Machine-learning estimates, not calculations

Crystal  Functional  Remark  Ideal work of separation [J/m2]
P6222 NbGe2(10-10)/Pnma Cr3C(010)  estimated r2SCAN+rVV10  -  4.53
P63/mmc Ti2GaC(0001)/Pm-3m TiIr3(111)  estimated r2SCAN+rVV10  -  5.69
Fdd2 Y3Ge5(001)/Pm-3m BaSnO3(110)  estimated r2SCAN+rVV10  this method failed a lab check: work of separation  1.95
P63/mcm Ta5N6(0001)/Pm-3m TbHg(110)  estimated r2SCAN+rVV10  -  2.71
Cmcm YSi(010)/Immm RbO(011)  estimated r2SCAN+rVV10  this method failed a lab check: work of separation  0.68
P63/mmc MoTe2(0001)/R3m CsGeI3(11-20)  estimated r2SCAN+rVV10  -  0.16
Fm-3m YSe(100)/Fd-3m Ti2C(100)  estimated r2SCAN+rVV10  -  1.59
Pnma PbBi2S4(001) on Cmc21 Sr2Nb2O7(010)  estimated r2SCAN+rVV10  -  0.33
Fm-3m Co2MnGe(100)/Pm-3m Pd3Sn(100)  estimated r2SCAN+rVV10  -  4.63
Fd-3m NdPt2(111)/Im-3m Li(111)  estimated r2SCAN+rVV10  -  2.35
P63/mmc Be(0001)/C2/m Pt3Si(10-1)  estimated r2SCAN+rVV10  -  3.36
Ibam V6Si5(011) on R-3m Ge4As2Te7(0001)  estimated r2SCAN+rVV10  this method failed a lab check: work of separation  1.35
Pnma Ni2Ge(100) on Fd-3m LuRh2(100)  estimated r2SCAN+rVV10  -  3.38
Fd-3m LaRh2(110)/P-4m2 AlGaAs2(112) [zincblende (110)]  estimated r2SCAN+rVV10  this method failed a lab check: work of separation  2.43
P63/mcm Sc5Ge3(0001) on P-6m2 ZrTe(11-20)  estimated r2SCAN+rVV10  -  2.13
P63/mmc Zr(0001)/P-62m Pd2Si(11-21)  estimated r2SCAN+rVV10  -  3.81
I4/mmm Pt2Si(101)/P63/mmc Ti2InN(0001)  estimated r2SCAN+rVV10  -  4.4
I4/mcm KInTe2(211)/Cmcm CaPtO3(011)  estimated r2SCAN+rVV10  -  1.14
R-3m KNdTe2(10-14)/I-42d SiO2(101)  estimated r2SCAN+rVV10  -  1.58
R3m InSe(0001)/Pnma LaYO3(110)  estimated r2SCAN+rVV10  -  0.29
Fm-3m Cs2TeCl6(111)/F-43m BN(110)  estimated r2SCAN+rVV10  -  0.28
P-6m2 NbN(10-12) on I-4 Zr3Te(100)  estimated r2SCAN+rVV10  -  4.21
F-43m ZnTe(111)A/R-3m Bi2Te3(0001)  estimated r2SCAN+rVV10  -  0.35
Pca21 ZrO2(210)/R-3m BaGeF6(11-20)  estimated r2SCAN+rVV10  -  0.57
Fm-3m YP(100)/Im-3m Mo(100)  estimated r2SCAN+rVV10  -  2.71
P63/mmc WS2(0001)/Pa-3 PtP2(110)  estimated r2SCAN+rVV10  -  0.3
Ir(111) on Nb2O5(111) (B-type pentoxide structure)  estimated r2SCAN+rVV10  this method failed a lab check: a work of adhesion's change between two substrates  1.36
I41/amd WB(001)/Pm-3m Ca3PN(100)  estimated r2SCAN+rVV10  this method failed a lab check: work of separation  1.88
Pm-3m TbZn(110)/P4/nmm LiOH(001)  estimated r2SCAN+rVV10  this method failed a lab check: work of separation  0.86
I4/m Ti5Te4(100) on Pnma YAlO3(100)  estimated r2SCAN+rVV10  this method failed a lab check: work of separation  0.91
Pnma Ca2Ge(100)/I41/amd YPO4(110)  estimated r2SCAN+rVV10  -  0.72
K(110) bonded to ScPO4(100) (zircon type)  estimated r2SCAN+rVV10  this method failed a lab check: a work of adhesion's change between two substrates  0.67